{"compound": "Cs2NaNbS4", "space_group": "#2", "method": "ML-r²SCAN+rVV10", "electron density-of-states effective mass [m_0]": 2.60}
{"compound": "Tl2ThCl6", "space_group": "#14", "method": "ML-r²SCAN+rVV10", "estimated smallest direct band-gap energy Eg,dir [eV]": 4.64}